1. Hf2TcMg [Fm-3m], (331) surface: ML-r2SCAN meta-GGA surface energy γ 1.8 J m-2
2. Zn(0001)/Pt2Si(101) interface: ML-r2SCAN+rVV10 (remark: this method failed a lab check) work of separation 2.1 J m-2
3. TiNb2Tc [Immm]: ML-r2SCAN meta-GGA ΔEf -0.3 eV atom⁻¹
4. Ni4P2Ta [P42/mnm], Ni/Ta site exchange, charge: 0: ML-r2SCAN meta-GGA energy required to interchange two atoms on nearby lattice sites 2.1 eV
5. S4Sb4Se [P-1]: ML-r2SCAN meta-GGA modulus of elasticity in shear 9 GPa
6. CoNNi2Pd [P4/mmm], (111)-oriented surface: ML-r2SCAN meta-GGA work function φ 5.2 eV
7. AgMgGaSe3 [Cm]: ML-r2SCAN+rVV10 κL (avg., isotopically pure, 300 K, r2SCAN-BTE) 1.5 W/(m·K)
8. IrMnO6Rh [P-31c], (10-10)-oriented surface: ML-r2SCAN meta-GGA surface energy γ 1.4 J m-2